Neither calculated nor measured, every value below is a machine-learned model's estimate of what the named method would find. Some random noise has been added.

At the ML-estimated r²SCAN level, the work of separation after relaxation for a layer of CuAu (101) on a substrate of rock salt-structured TaC (001) with an amount of sulfur equivalent to 1/4 ML sandwiched between them (remark: not checked against measurements) is 0.5 J/m^2.
The value we adopt for the ML-estimated r²SCAN interfacial work of separation of Cu3Au (111) on rutile-structured IrO2 (110) with carbon at a dose of 4.2e14 cm^-2 trapped beneath the film (remark: not checked against measurements) is 1.6 J/m^2.
Question: For C on Si's site next to W on Si's site in zinc-blende SiGe (F-43m, an ordered alloy), what is the E_b for neutral defects (positive if bound) in ML-estimated HSE? Answer: -0.15 eV.
Using ML-estimated HSE, we find that the binding energy (positive if they attract) (between neutral defects) for the (Cu_{i}–Mg_{Ge}) defect complex in Ge is 1.44 eV.
When TiO2 (100) (rutile type) covered first with 2.5e14 chlorine atoms per square centimetre and then with TiN (001) (remark: not checked against measurements) is treated with ML-estimated r²SCAN, the relaxed work of separation (cost per unit area of detaching the film, with the impurity on the more favourable face) is about 0.52 J/m^2.
Result for interstitial B next to interstitial Ni in zinc-blende ZnSe (F-43m), ML-estimated HSE level, binding energy of the complex (neutral defects, positive means attraction): 2.34 eV.
[ML-estimated r2SCAN+rVV10] The work of separation (relaxed, with the impurity staying on whichever surface gives the lower energy) for the Ni (111)/rutile-structured IrO2 (110) boundary decorated with 11.3 sulfur atoms per square nanometre (remark: this method has passed no lab check, and failed one on pairs that react) is about 1.2 J/m^2.
With the ML-estimated HSE functional, the trapping energy (energy released when the neutral cluster binds one more neutral interstitial) for an interstitial chlorine atom attached to a vacancy whose nearest neighbours include four Ga in diamond cubic Si works out to 5.3 eV.
We consider a scandium–cobalt defect pair (Sc_Si–Co_i) in silicon-I, for which the ML-estimated HSE binding energy (positive if they attract) (between neutral defects) is 1.5 eV.
In the ML-estimated r²SCAN description of Mo (110) bonded to TaN-terminated ε-Fe2N-structured Ta2N (10-11) with chlorine at a dose of 3.5e14 cm^-2 in between (remark: not checked against measurements), the relaxed adhesion energy (work per area to split the interface, minimized over which surface keeps the impurity) is 1.33 J/m^2.
